# Neural-network predictions for known or invented materials (not first-principles results)

Crystal & Space group & System & Theory & Remark & Result \\
\hline
Be$_{4}$GeO$_{5}$ & P3m1, trigonal & - & ML-r²SCAN+rVV10 & - & formation energy -2.60 eV per atom \\
Cs2NaAl3Si4Sb4 & P63/mmc & at 300 K & ML-r²SCAN+rVV10 & - & isotopically pure lattice thermal conductivity 2.91 W/(m K) \\
largely disordered RuZr electrode on amorphous HfO$_{2}$, interfacial oxygen 7 nm⁻² & - & - & ML-r2SCAN & a learned potential made the glass & unrelaxed work of separation 3.70 J/m² \\
MgBaMo$_{2}$O$_{6}$ & P1, triclinic & - & ML-r²SCAN+U & - & bulk modulus 146 GPa \\
Mn6SiO8 & P63mc & (10-10) surface, from the bulk band edges & ML-HSE06 & - & ionization potential 5.27 eV \\
SbBSiS$_{4}$ & I222, orthorhombic & - & ML-PBEsol & - & shear modulus 11.1 GPa \\
Li$_{2}$BeSiO$_{4}$ & I-4, tetragonal & - & ML-r²SCAN+rVV10 & - & predicted band gap 6.98 eV \\
interface of AlP$_{0.1875}$As$_{0.8125}$ with Mg$_{0.8125}$Cd$_{0.1875}$S grown on GaAs(001) & - & - & ML-HSE06 + spin-orbit coupling & this method failed a lab check & hole barrier from the first layer into the second 1.89 eV \\
MgPd(CN)$_{6}$ & Fm-3m, cubic & at T = 300 K & ML-r2SCAN & - & isotopically pure lattice thermal conductivity 2.90 W/(m K) \\
interface of β-In$_{0.5}$Al$_{1.5}$O$_{3}$ with β-Al$_{0.25}$In$_{0.25}$Ga$_{1.5}$O$_{3}$ grown on β-Al$_{0.5}$In$_{0.5}$GaO$_{3}$(010) & - & - & an ML model of a dielectric-dependent hybrid + spin-orbit coupling & this method failed a lab check & electron barrier from the first layer into the second -0.81 eV \\
BaPdZnSi$_{2}$ & I-4m2, tetragonal & (001) facet & ML-RPBE & - & adsorption energy of O by RPBE -1.21 eV \\
amorphous Zr51Hf29Co20 oxide & - & - & ML-r2SCAN & a learned potential made the glass & static dielectric constant 21.1 \\
BaBi$_{2}$O$_{4}$ & Pnma, orthorhombic & interstitial barium ($\mathrm{Ba_{i}}$) diffusion, ion charge: 2, path: the easiest & ML-HSE06 on a learned potential's paths & - & migration barrier 0.67 eV \\
F-43m CdSe(110) on Fm-3m CdO(100) & - & - & ML-r²SCAN+rVV10 & this method failed a lab check & work of separation 0.58 J/m² \\
Tl$_{3}$CrO$_{6}$ & R-3, rhombohedral & (3-2-12) facet & ML-r2SCAN & - & ionization potential 5.58 eV \\
VO$_{2}$F & Cc, monoclinic & (111) facet & ML-r2SCAN & - & surface energy 0.36 J/m² \\
Mg$_{2}$Y/β-Ga$_{2}$O$_{3}$ (-201) interface & - & - & ML-r2SCAN & - & interface energy -5.92 J/m² \\
Be$_{2}$PtO$_{4}$ & P4$_{3}$22, tetragonal & oxygen diffusion via vacancies, ion charge: -2, path: the easiest & ML-HSE06 on a learned potential's paths & - & migration barrier 1.78 eV \\
LaSm$_{2}$YHfMgO$_{10}$ & P-1, triclinic & (01-1) facet & ML-r2SCAN & - & surface energy 1.11 J/m² \\
VCr$_{3}$Al$_{2}$C$_{2}$ & Fm-3m, cubic & - & ML-r2SCAN & - & shear modulus 134 GPa \\
amorphous Al59Si34Mg7 oxide & - & - & ML-r²SCAN+rVV10 & a learned potential made the glass & formation energy -3.09 eV/atom \\
SeGeS3 & P21/c & Ge vacancy, in the growth that favours it most & ML-r²SCAN+rVV10 with HSE06 band edges & further charges may be stable & formation energy with Fermi level in mid gap 1.23 eV \\
YGa$_{2}$ (10-11) [P6/mmm] on top of Cs$_{2}$S (101) [Pnma] & - & - & ML-r²SCAN+rVV10 with HSE06 band edges & this method failed a lab check & electron barrier 1.41 eV \\
interface of Cd$_{0.5625}$Mg$_{0.4375}$Se$_{0.6875}$Te$_{0.3125}$ with GaAs grown on InAs(001) & - & - & ML-HSE06 + spin-orbit coupling & this method failed a lab check & electron barrier from the first layer into the second -0.52 eV \\